Estimates, from a fitted model

# ML-estimated band gap [eV]; ML-estimated Debye temperature [kelvins]
CuSb₀.₄P₀.₆Se₂, 1.34 225
Cu₂BaP₂S₆, 2.86 260
Mn₀.₆₄Zn₀.₃₆SiN₂, 3.70 701
Al₆Ba₄MoO₁₆, 4.61 409
Rb₂Al₂Cl₆, 4.62 175
FeSe0.64S0.36, 0.80 225
K₄V₂S₁₁, 1.80 220
LaSiLiSe₄, 2.77 227
CdB₀.₈Fe₀.₂BrO₂, 2.87 255
CaCeI₄, 2.65 133
CeFeO₃, 1.72 448
Na12Ag6As2Pb3S17, 1.80 213
LaMo0.75W0.25N3, 1.24 401
RbGa₀.₉₈B₀.₀₂F₄ (P4/mbm, #127), 8.30 318
NaLuSe₁.₉₅S₀.₀₅ (R-3m, #166), 3.17 241
Lu₃FeO₆, 2.87 404